Neural-network predictions for possibly hypothetical materials.

GaAs/AlAs₁₋ₓSbₓ (x = 0.1875) heterojunction, coherently strained to (001)-oriented Ge by ML-HSE06 with spin–orbit coupling (remark: this method failed a lab check) => electron barrier from the first layer into the second 0.1 eV